Approximate values: calculated results with some random noise added.

The entry for Mg migration by the vacancy mechanism in YOF (R-3m, rhombohedral, on Y's site, paired with a vacancy of Y, charge -4) (remark: 1 of the search's elastic bands or relaxations gave no result, which could hide a lower path; The guest and the vacancy have formal charges of one sign, so they may repel, and be kept together only by the definition) records the approximate hybrid DFT (HSE06) migration barrier (within the (0 0 1) plane) as 2.26 eV.
For B on Si's site next to C on N's site in Si2N2O (Cmc21) (remark: B_Si–C_N(+2) has rearranged away from the named sites; the host may rearrange around B_Si–C_N(+2); B_Si–C_N can rearrange into a lower defect), the transition level above valence band (+2/0) expected from approximate PBE0 is about 2.32 eV.
The predicted binding energy (positive if they attract) (between neutral defects) for Zn_Ga-Hf_In in IGZO (P2/m, an ordered alloy), using approximate hybrid DFT (HSE06), is about 2.91 eV.
Approximate DFT (r2SCAN) puts the migration barrier (along [0 0 1]) for In hopping between interstitial positions in hafnium orthosilicate (I41/amd, zircon-type, charge state +3) at about 0.45 eV.
In approximate hybrid DFT (HSE06), the segregation energy (from the interior of Si) associated with the Ge/Si(110) heterojunction with B on an interfacial Ge or Si site (1.59×10¹⁴ per cm²) is -0.4 eV.
At the approximate hybrid DFT (HSE06) level, the transition level below conduction band (+1/0) for O_N-C_N in boron nitride (F-43m) is 5.5 eV.
Note on S_O-Mg_Ga in beta-gallia: binding energy (positive if they attract) (Fermi level at mid-gap) with approximate hybrid DFT (HSE06) is about 0.03 eV.
System: V_Te-Ag_Cd in zincblende cadmium telluride (F-43m); functional: approximate hybrid DFT (HSE06); binding energy (positive if they attract) (between neutral defects): 1.14 eV.
Based on approximate DFT (r2SCAN), the energy relative to the main interface site (in place of Si, in the third atomic layer of Si) for antimony substituted for germanium or silicon at the interface of Si0.5Ge0.5 grown on Si(001) (1.69×10¹⁴ per cm²) (remark: the alloy is an ordered stand-in) is estimated at 0.04 eV.
Turning to Y_Hf-C_O in HZO (Pc, an ordered alloy) (remark: the host may rearrange around C_O–Y_Hf(+5); C_O–Y_Hf(+5) may not be converged; the host may rearrange around C_O–Y_Hf(+3)), the approximate PBE0 transition level above valence band (+5/+3) amounts to about 2.95 eV.
In the approximate hybrid DFT (HSE06) description of H_i-Si_Hf in hafnium dioxide (Pca21), the binding energy (positive if they attract) (between neutral defects) is about 1.50 eV.
Density functional theory with approximate hybrid DFT (HSE06) puts the binding energy (positive if they attract) (between neutral defects) for Ti_Al-Be_Al in wurtzite aluminum nitride (P63mc) at about 3.65 eV.
As for Si(111) contacted by PtSi, with segregated Li (remark: this method failed its lab check), the hole barrier with approximate r²SCAN with HSE06 band edges comes out at about 0.37 eV.
